Estimated by a model fitted to DFT

alpha-Al₂O₃ (space group R3̄c), calcium-hafnium pair (Ca_Al–Hf_Al) | ML-predicted HSE | binding energy for neutral defects (energy released on pairing) 6.5 eV
monoclinic HfO₂ (space group P2₁/c), scandium-tantalum pair (Sc_Hf–Ta_Hf) | surrogate HSE | binding energy for Fermi energy at mid-gap (energy released on pairing) 0.29 eV
4H-SiC, boron-palladium pair (B_C–Pd_C) | surrogate HSE | binding energy for Fermi energy at mid-gap (energy released on pairing) 0.63 eV